Surrogate-model predictions

Calculations on C on Si's site next to Cl on C's site in 3C-SiC (space group F-43m) with surrogate HSE06 (remark: shallow levels aren't counted) yield a (+3/+2) thermodynamic transition level above the valence band edge of 0.62 eV.
With ML-estimated HSE06, we obtain for an oxygen–manganese defect pair (O_Al–Mn_i) in α-alumina (remark: shallow levels aren't counted) a (+4/+3) thermodynamic transition level above the valence band edge of 0.89 eV.
With ML-HSE06, we obtain for Nb on Hf's site next to Ta on Hf's site in monoclinic HfO2 (space group P21/c) (remark: shallow levels aren't counted) a (+1/0) thermodynamic transition level above the valence band edge of 4.25 eV.
With ML-HSE06, we obtain for the complex formed by a hydrogen interstitial defect and a vanadium interstitial defect in wurtzite aluminum nitride (space group P63mc) (remark: shallow levels aren't counted) a (+4/+2) thermodynamic transition level above the valence band edge of 1.08 eV.
Calculations on P on Zr's site next to W on Zr's site in monoclinic ZrO2 (space group P21/c) with ML-HSE06 (remark: shallow levels aren't counted) yield a (−1/−3) thermodynamic transition level above the valence band edge of 4.78 eV.